| compound | theory | remark | interface separation energy [J m-2] |
|---|---|---|---|
| trigonal Mg3Sb2(0001)/trigonal Tm2O2S(0001) interface | ML-r²SCAN+rVV10 | this method failed a lab check | 0.8 |
| Pm-3n V3Sn(100) on Pbam Pb3O4(100) | ML-r²SCAN+rVV10 | this method failed a lab check | 3.7 |
| monoclinic As2Te3(001)/cubic BaSe(100) interface | ML-r²SCAN+rVV10 | this method failed a lab check | 0.4 |
| tetragonal LuVO4(100)/rhombohedral Ga2O3(01-12) interface, coincidence cell 2 | ML-r²SCAN+rVV10 | this method failed a lab check | 1.4 |
| tetragonal Ti5Te4(110)/cubic Ti3AlC(100) interface | ML-r²SCAN+rVV10 | this method failed a lab check | 1.7 |
| I41/amd Sn(100) on Im-3m K(110) | ML-r²SCAN+rVV10 | this method failed a lab check | 0.8 |
| Fm-3m ScSe(100) on Fm-3m TiC(100) | ML-r²SCAN+rVV10 | this method failed a lab check | 1.4 |
| cubic Cu(100)/cubic MgSc2S4(110) interface | ML-r²SCAN+rVV10 | this method failed a lab check | 1.1 |
| orthorhombic AlInN2(010) [wurtzite (10-10)]/hexagonal MoSe2(0001) interface | ML-r²SCAN+rVV10 | this method failed a lab check | 0.5 |
| tetragonal RuIn3(101)/orthorhombic MoO3(100) interface, coincidence cell 2 | ML-r²SCAN+rVV10 | this method failed a lab check | 1.1 |
| cubic TlCl(110)/cubic ZnTe(110) interface | ML-r²SCAN+rVV10 | this method failed a lab check | 0.4 |
| tetragonal Ca4Sb2O(001)/orthorhombic MgB7(010) interface | ML-r²SCAN+rVV10 | this method failed a lab check | 1.3 |
| cubic Fe(110)/cubic MgAl2O4(100) interface, coincidence cell 2 | ML-r²SCAN+rVV10 | this method failed a lab check | 2.1 |
| tetragonal Bi2O2Te(101)/rhombohedral Bi2Te2S(0001) interface | ML-r²SCAN+rVV10 | this method failed a lab check | 0.3 |
| cubic Ni(100)/orthorhombic GeAsSe(001) interface | ML-r²SCAN+rVV10 | this method failed a lab check | 2.0 |
| I-43d Sc4C3(110) on Fm-3m AgBr(100), fit 2 | ML-r²SCAN+rVV10 | this method failed a lab check | 2.0 |
| cubic Li2AgSb(110)/cubic ZnCr2O4(110) interface | ML-r²SCAN+rVV10 | this method failed a lab check | 1.7 |
| monoclinic Sr2Ru3O10(100)/tetragonal Ag2ZnSnS4(110) interface | ML-r²SCAN+rVV10 | this method failed a lab check | 0.9 |
| cubic Co2FeAl(111)/cubic SrTe(100) interface | ML-r²SCAN+rVV10 | this method failed a lab check | 1.3 |
| P63/mmc AlTi4N3(0001) on Fm-3m ScSe(100) | ML-r²SCAN+rVV10 | this method failed a lab check | 2.5 |
| rhombohedral Cs2O(0001)/orthorhombic PbZrO3(011) interface | ML-r²SCAN+rVV10 | this method failed a lab check | 0.4 |
| Fm-3m NaCl(100) on Cmmm BiTi8O7(010) | ML-r²SCAN+rVV10 | this method failed a lab check | 0.6 |
| tetragonal CsAgO(110)/orthorhombic InBr(110) interface | ML-r²SCAN+rVV10 | this method failed a lab check | 0.5 |
| cubic Pd(111)/hexagonal Nb3Te4(10-10) interface | ML-r²SCAN+rVV10 | this method failed a lab check | 2.3 |
| cubic Pt(111)/orthorhombic SrBi2Ta2O9(100) interface | ML-r²SCAN+rVV10 | this method failed a lab check | 1.5 |
| I-42d AgAlSe2(101) on P4mm BaTiO3(100) | ML-r²SCAN+rVV10 | this method failed a lab check | 1.0 |
| cubic CaO(100)/orthorhombic Ag3PS4(010) interface | ML-r²SCAN+rVV10 | this method failed a lab check | 0.5 |
| P21/c MoO2(010) on Cmce LaOS(110) | ML-r²SCAN+rVV10 | this method failed a lab check | 0.8 |
| hexagonal Ti5Si3(0001)/tetragonal RuO2(100) interface | ML-r²SCAN+rVV10 | this method failed a lab check | 6.0 |
| orthorhombic MoP2(111)/orthorhombic PtSi(011) interface | ML-r²SCAN+rVV10 | this method failed a lab check | 2.1 |
| trigonal Ag2F(10-10)/orthorhombic AlInN2(010) [wurtzite (10-10)] interface | ML-r²SCAN+rVV10 | this method failed a lab check | 2.0 |
| monoclinic CaAl4O7(100)/orthorhombic SiSe2(010) interface | ML-r²SCAN+rVV10 | this method failed a lab check | 0.2 |